Estimates, from a fitted model

# ML-estimated total thermal conductivity [W/(m K)]; ML-estimated Debye temperature θ_D [K]; ML-estimated fusion temperature [K]
CeTeAs | 1.46 237 1777
CuBiTe2 (space group Pnma) | 0.91 161 875
MnP2 | 13.6 709 1405
AgH | 3.47 233 696
Li3YCl6 | 1.20 281 808
Sc0.9Rh0.1F3 | 4.78 458 1658
NdZn2Bi2 | 4.15 184 1090
CdCo2Se4 | 2.29 254 1226